A fitted model's guesses for real and hypothetical materials (not calculations)

NiAgZn (No. 74); ML-r²SCAN; hyperbolic bandwidth: 0.000 eV
PuFeB<sub>2</sub> (No. 62); ML-r²SCAN; formation energy with SOC: -0.40 eV per atom
Ba<sub>2</sub>NiUO<sub>6</sub> (100) (No. 225), from the bulk band edges; ML-r2SCAN+U; electron affinity χ: 1.73 eV
Sc<sub>2</sub>SnN (No. 160); ML-r²SCAN; stiffness matrix element C<sub>11</sub>: 225 GPa
ZrMn<sub>7</sub>Pd<sub>28</sub>Au<sub>14</sub> (No. 31); ML-r²SCAN; bulk modulus: 164 GPa
Ra<sub>3</sub>CaSi<sub>2</sub>Se<sub>8</sub> (No. 2); ML-r2SCAN + SOC; conduction-band spin splitting: 0.0 meV
LaAgZnAs<sub>2</sub> (No. 11), O-for-As substitution, in the growth that favours it most; ML-r2SCAN+rVV10 with HSE06 band edges (remark: further charges may be stable); defect formation energy at the valence band maximum (q = +1): 1.91 eV
K<sub>2</sub>Li<sub>14</sub>Ge<sub>3</sub>O<sub>14</sub> (No. 71), at 300 K; ML-r²SCAN; phonon thermal diffusivity: 0.89 mm²/s
SrSc<sub>2</sub>Si<sub>6</sub> (No. 191); ML-r²SCAN; reflectance (λ = 450 nm): 54.6 %
Mg<sub>2</sub>Nb<sub>4</sub>Ni<sub>9</sub>Pd<sub>12</sub> (No. 1); ML-r²SCAN; reflectance (λ = 650 nm): 61.4 %
Bi<sub>2</sub>Sb (No. 12); ML-r2SCAN+rVV10; cell volume per atom: 33.7 Å³/atom
Fe2ZnSn (Fm-3m); ML-r²SCAN; unscreened plasma energy of the conduction electrons: 4.46 eV